CaVB12 (space group No. 225); ML-r²SCAN; Drude plasma frequency: 2.4 eV
barium gallate (space group No. 9), gallium diffusion via vacancies, ion charge: 3, path: the easiest; ML-r2SCAN on a learned potential's paths; migration barrier E_m: 1.4 eV
monolayer TiS3 on Cu3Au(111); ML-r2SCAN+rVV10 with HSE06 band edges (remark: this method failed a lab check); Schottky barrier Φ_n: 0.2 eV
La2BiO2(103)/HfO2(010) (Pbca) stack; ML-r2SCAN+rVV10 (remark: this method failed a lab check); work of separation per unit area: 1.7 J m⁻²
Hf-terminated SrHfO3(101) covered by Co(0001); ML-r2SCAN+rVV10 with HSE06 band edges; Schottky barrier Φ_n: 2.7 eV
C2/m Nb2Se(100) on F-43m ZnSe(110); ML-r2SCAN+rVV10 with HSE06 band edges (remark: this method failed a lab check); Schottky barrier Φ_n: 0.7 eV
AlZnInCu4Sn (space group Cm); ML-r²SCAN; estimated E_g: 0.0 eV
Au(100) contact to ZnF2(100); ML-r2SCAN+rVV10 with HSE06 band edges (remark: this method failed a lab check); Schottky barrier Φ_n: 1.2 eV
BaSiO3 (space group P63cm), (11-20) surface; ML-r²SCAN; E_vac − E_VBM: 4.6 eV
Sr4Lu4TiO12 (space group No. 221); ML-DD-r2SCANH with spin-orbit coupling; estimated E_g: 5.1 eV
Nb (space group P63/mmc), dilute Cr solute; ML-r²SCAN; solution energy E_sol (elemental solute reference): 0.5 eV
Cs4VS5 (space group C2/m); ML-rev-vdW-DF2; formation energy: -1.2 eV/atom
NaPdPS4 (space group No. 40); ML-r²SCAN; electron effective mass m*: 0.8 m0
La4Nd8Ru3Rh6O3 (space group No. 63); ML-r²SCAN; Drude plasma frequency: 2.0 eV
Mg2HgZnTe4 (space group No. 121); ML-r2SCAN and r2SCAN+rVV10; static k value: 11
NaMgF3(010)/Sb2S3(100) stack, coincidence cell 2; ML-r2SCAN+rVV10 (remark: this method failed a lab check); work of separation per unit area: 0.3 J m⁻²
Al3Zn3In11Ga(10-12) surface (space group No. 187); ML-r²SCAN; surface energy σ: 0.5 J m⁻²
amorphous W57Sr30Si13 oxynitride with 50% N; ML-r2SCAN with HSE06's shift (remark: a learned potential made the glass; this method failed a lab check); estimated Tauc gap: 3.3 eV
RbBeCrS3 (space group No. 63); ML-r²SCAN; hole mass: 1.3 m0
ML antimonene/ZrSiS interface; ML-r2SCAN+rVV10 with HSE06 band edges (remark: this method failed a lab check); Schottky barrier Φ_n: 1.3 eV
a-Co58Si42 (density 2.007 g/cm³); ML-r2SCAN+rVV10 (remark: a learned potential made the glass); formation energy: -0.1 eV/atom
NaI(100) on top of hexagonal MoTe2(0001); ML-r2SCAN+rVV10 with HSE06 band edges; valence band offset E_v(NaI) − E_v(MoTe2): -1.1 eV
a-Al0.36Mg0.24La0.22Hf0.18O1.47; ML-r2SCAN+rVV10 (remark: a learned potential made the glass); formation energy: -3.4 eV/atom
Hf2V2C3(10-17) surface (space group No. 166); ML-RPBE; DFT (RPBE) adsorption energy for C*: 1.4 eV
CaCu2ZnAl (space group No. 44); ML-r²SCAN; formation energy: -0.2 eV/atom
ordered Hf1.5Zr1.5In (space group No. 47); ML-r²SCAN; shear modulus: 54 GPa
amorphous Co60Fe29Y11 alloy; ML-r²SCAN (remark: a learned potential made the glass); formation energy: 0.0 eV/atom
BiNi3Ir4 (space group I4/mmm), (112) surface; ML-r²SCAN; surface energy σ: 1.5 J m⁻²
Tb(NO3)3 (space group No. 14); ML-r2SCAN+rVV10; shear modulus: 16 GPa
SrCd2F6(001) surface (space group No. 123); ML-r²SCAN; surface energy σ: 0.6 J m⁻²
Sc2NbN3 (space group C2/m), neutral N vacancy, N-rich; ML-r²SCAN; defect formation enthalpy ΔH_f: 3.6 eV
a-Ge29S9Se40Ta22; ML-r2SCAN+rVV10 (remark: a learned potential made the glass); formation energy: -0.5 eV/atom